- LaO(O₂) (space group Pmmn): ML-HSE06 hybrid DFT estimated band gap 1.01 eV
- amorphous HfO₂-SiO₂-ZrO₂ (molar ratio 35:33:32): ML-r2SCAN meta-GGA (remark: a learned potential made the glass) static dielectric constant 13.5
- La₂HfN₂Te₂ (space group I4/mmm): ML-r2SCAN meta-GGA electron effective mass 0.41 m_e
- Ga₂CS (space group I4̄2d): ML-r2SCAN meta-GGA electron effective mass 0.28 m_e
- V6CoRu (space group Pm-3): ML-r2SCAN meta-GGA plasma frequency 3.49 eV
- Rb₁₀Zn₃Cd₂Br₂₀ (space group P2₁3): ML-r2SCAN+rVV10 (remark: without LO-TO splitting) highest zone-center phonon 230 cm-1
- Cd solute in hcp Co at 600 K: ML-r2SCAN meta-GGA free energy of segregation to grain boundaries -0.59 eV
- Sc₄Rh₂Pt₃ (space group C2/m), (130) face: ML-RPBE work function 3.73 eV
- SrB₂Ge₂O₈ (space group P3̄): ML-r2SCAN meta-GGA estimated band gap 4.92 eV
- Y2ScSe3 (space group Immm): ML-r2SCAN meta-GGA estimated band gap 0.00 eV
- Li₃Zn₂HP₄O₁₄ (space group P1̄): ML-r2SCAN meta-GGA hole mass 8.2 m_e
- hexagonal ZnSe(101̄0) contacted by Fe₄N(110): ML-r2SCAN+rVV10 with HSE06 band edges (remark: this method failed a lab check) electron barrier 0.95 eV
- BaO₂(001)/orthorhombic perovskite BaTiO₃(100) stack: ML-r2SCAN+rVV10 with HSE06 band edges valence offset (film less substrate) 0.85 eV
- PtO₂ (space group P3₂21), N_O defect: ML-HSE06 hybrid DFT (remark: further charges may be stable) transition level above valence band (0/-1) 2.00 eV
- Mg (space group P6₃/mmc), Cr at infinite dilution: ML-r2SCAN meta-GGA heat of solution from its element 0.79 eV
- Co(0001)–ZrS₃ monolayer interface: ML-r2SCAN+rVV10 with HSE06 band edges (remark: this method failed a lab check) electron barrier 0.16 eV